ML-HSE06 hybrid DFT gives a Se(Sb) center in orthorhombic K2AgSb (space group Cmcm, orthorhombic) (remark: further charges may be stable) a transition level ε(0/+1) measured from the VBM of 1.63 eV.

ML-r²SCAN+rVV10 with HSE06 band edges predicts that the interface between Co(0001) and CaWO4(001) has a Schottky barrier height for electrons of 1.36 eV.

ML-r²SCAN with HSE06's shift predicts that non-crystalline aluminum hafnium zirconium oxide (Al0.59Hf0.25Zr0.16O1.705) (remark: a learned potential made the glass; this method failed a lab check) has an estimated optical band gap Eg from the Tauc plot of 5.58 eV.

ML-r2SCAN meta-GGA gives trigonal CaMg7Hg4O12(02-21) (space group P3m1, trigonal) a surface energy of 0.80 J m⁻².